Calculated results with some random noise added

| Formula | Symmetry | Case | Method | Remark | (2−/3−) CTL above the VBM [eV] |
|---|---|---|---|---|---|
| HfO4Zr | Pc | W–vacancy complex (W(Hf)–V(Zr)), compositionally ordered alloy | approximate hybrid DFT (HSE06) | a level of W_Hf–v_Zr may be missing | 3.85 |